Estimates for ideal, clean interfaces

According to ML-r²SCAN+rVV10, the R-3m BaGeF6(01-12)/Pnma Ca2Si(001) interface has a work of separation of 1.47 J/m². According to ML-r²SCAN+rVV10, I41/amd Mo2N(001) on F-43m ErNiSb(110) (remark: this method failed a lab check: work of separation) has a work of separation of 2.62 J/m². According to ML-r²SCAN+rVV10, Pnma Cr3C2(100) on I4/mcm W2B(101) has a work of separation of 5.71 J/m². At the ML-r²SCAN+rVV10 level, a film of Ag(001) on N-terminated TaN(11−21) (ε-TaN structure) (remark: this method has passed no lab check, and failed one on pairs that react) shows a work of separation of 1.68 J/m². At the ML-r²SCAN+rVV10 level, the P4/mmm PdHg(111)/P42/mnm Ti2N(110) interface shows a work of separation of 4.07 J/m². At the ML-r²SCAN+rVV10 level, the P63/mmc Tm(0001)/Fm-3m PtSn2(110) interface shows a work of separation of 2.87 J/m². At the ML-r²SCAN+rVV10 level, the Pnma MoGe2(100)/Im-3m Li(110) interface shows a work of separation of 2.08 J/m². At the ML-r²SCAN+rVV10 level, the Pnma PtSi(100)/Fddd TiGe2(111) interface shows a work of separation of 2.15 J/m². At the ML-r²SCAN+rVV10 level, the Fm-3m Pt(110)/C2/m TiO(001) interface shows a work of separation of 4.39 J/m². According to ML-r²SCAN+rVV10, the P63/mmc CuS(0001)/P-6m2 MoC(11-20) interface has a work of separation of 2.86 J/m². At the ML-r²SCAN+rVV10 level, a film of Pt(111) on WSi2(110) (molybdenum disilicide structure) (remark: this method has passed no lab check, and failed one on pairs that react) shows a work of separation of 4.33 J/m². According to ML-r²SCAN+rVV10, Im-3m Nb(110) on C2/m In2Si2O7(110) (remark: this method failed a lab check: work of separation) has a work of separation of 2.81 J/m². At the ML-r²SCAN+rVV10 level, the Fm-3m ErSb(100)/Fd-3m PrPt2(100) interface shows a work of separation of 1.92 J/m². At the ML-r²SCAN+rVV10 level, P4/mmm NbRu(111) on Fd-3m Si(100) (remark: this method failed a lab check: work of separation) shows a work of separation of 4.5 J/m². According to ML-r²SCAN+rVV10, the Fm-3m AgCl(100)/P4/nmm LaCuOSe(101) interface has a work of separation of 0.91 J/m². According to ML-r²SCAN+rVV10, the R-3m Ca2PI(0001)/F-43m GaSb(110) interface has a work of separation of 0.18 J/m². At the ML-r²SCAN+rVV10 level, Mo(110) on VN(110) (rock salt structure) (remark: this method has passed no lab check, and failed one on pairs that react) shows a work of separation of 4.35 J/m². At the ML-r²SCAN+rVV10 level, the Pmmn RuB2(001)/Fm-3m Ir(111) interface shows a work of separation of 3.78 J/m². At the ML-r²SCAN+rVV10 level, the P4/mcc TaTe4(110)/P4/mbm Hf3Si2(100) interface shows a work of separation of 2.11 J/m². At the ML-r²SCAN+rVV10 level, a film of CuZn(110) on SrO(001) (rock salt structure) (remark: this method failed a lab check: a work of adhesion's change between two substrates) shows a work of separation of 0.9 J/m². At the ML-r²SCAN+rVV10 level, the Fdd2 Y3Ge5(011)/I-42d CuGaS2(101) interface (remark: this method failed a lab check: work of separation) shows a work of separation of 1.25 J/m². According to ML-r²SCAN+rVV10, a film of CoAl(110) on TiSi-terminated Ti5Si3(10−11) (Mn5Si3 structure) (remark: this method has passed no lab check, and failed one on pairs that react) has a work of separation of 3.44 J/m². According to ML-r²SCAN+rVV10, P42/mnm V8N(110) on P4/mmm CoPt(001) has a work of separation of 5.08 J/m². At the ML-r²SCAN+rVV10 level, Zr(0001) on MoO2(−101) (tugarinovite structure) (remark: this method has passed no lab check, and failed one on pairs that react) shows a work of separation of 3.96 J/m². According to ML-r²SCAN+rVV10, the Im-3m W(110)/Fm-3m TbN(100) interface (remark: this method failed a lab check: work of separation) has a work of separation of 2.55 J/m². According to ML-r²SCAN+rVV10, the P-421c Pd4Se(001)/Pm-3n Nb3Au(100) interface has a work of separation of 4.95 J/m². At the ML-r²SCAN+rVV10 level, the P-3m1 Tm2O2S(01-11)/P-3m1 MgI2(0001) interface shows a work of separation of 0.23 J/m². According to ML-r²SCAN+rVV10, the Cmcm ScGe(111)/Fm-3m ZrN(100) interface has a work of separation of 1.86 J/m². At the ML-r²SCAN+rVV10 level, the Pnnm FeAs2(010)/P4/mmm K2PtCl4(001) interface shows a work of separation of 0.15 J/m². According to ML-r²SCAN+rVV10, P42/n Hf3Ge(110) on P63mc AlN(11-20) (remark: this method failed a lab check: work of separation) has a work of separation of 3.4 J/m². According to ML-r²SCAN+rVV10, Pm-3m TmMg(110) on Pbca HfO2(010) (remark: this method failed a lab check: work of separation) has a work of separation of 2.28 J/m². According to ML-r²SCAN+rVV10, P4/mmm CuAu(001) on R-3m CuFeO2(01-12) (remark: this method failed a lab check: work of separation) has a work of separation of 1.66 J/m².